Predictions of a model fitted to DFT for real and hypothetical materials:

AuBr(001) on top of CaCd2Sb2(0001) by ML-r2SCAN+rVV10 → minimum interfacial distance 3.07 angstrom